# Machine-learning estimates for possibly hypothetical materials (not simulated directly)

With ML-DFT (r2SCAN), we obtain for LaIr (Pm-3m) a lattice vibrational free energy at 50 K of 13.9 meV atom⁻¹.